Compound	Method	Remark	Mass density (ρ) [g cm⁻³]
a-P2O5–SiO2–WO3 (63.9 mol% P2O5, 26.2 mol% SiO2, 9.8 mol% WO3)	ML-r2SCAN+rVV10	a learned potential made the glass	2.80